Surrogate-model predictions

Mg(0001) bonded to zircon-type HfSiO₄(101) / ML-predicted r²SCAN+rVV10 (remark: this method failed a lab check: a work of adhesion's change between two substrates) / work of separation: 1.31 J/m²
Re(0001) bonded to FeB-type HfSi(111) / ML-predicted r²SCAN+rVV10 (remark: this method has passed no lab check, and failed one on pairs that react) / work of separation: 3.88 J/m²
Pd₁₆S₇(110) [I4̄3m] grown on SrBi₂O₄(100) [C2/m] / ML-predicted r²SCAN+rVV10 (remark: this method failed a lab check: work of separation) / work of separation: 0.91 J/m²
Pnma PtGe(011) on Im-3m V(111) / ML-predicted r²SCAN+rVV10 / work of separation: 4.11 J/m²